Calculated results with some random noise added

| formula | symmetry | system | theory | remark | result |
|---|---|---|---|---|---|
| monoclinic HfO2 | P21/c | Al_Hf-La_Hf complex | approximate HSE06 | - | binding energy (positive if they attract) (Fermi level at the conduction band's bottom) 0.43 eV |
| HfZrO4 | Pc | Si substituting for Hf directly beside C occupying one O site, an ordered alloy | approximate HSE06 | the host may rearrange around C_O(+4) | Fermi-level-dependent binding energy at mid-gap 3.5 eV |
| β-Ga2O3 | - | Cl at a site normally held by O adjacent to substitutional Zn on the Ga site | approximate HSE06 | - | energy lowering upon pairing, Cl_O(+1) + Zn_Ga(-1) → Cl_O–Zn_Ga(0) 1.04 eV |
| alpha-Al2O3 | R-3c | extra, interstitial H atom beside a Zr_Al substitution | approximate HSE06 | - | fixed-charge binding energy for Zr_Al(+1) + H_i(+1) → Zr_Al–H_i(+2) -0.95 eV |
| zinc-blende GaAs | F-43m | Si on Ga's site next to a vacancy of Ga | approximate HSE06 | v_Ga can rearrange into a lower defect | neutral-state association energy 1.73 eV |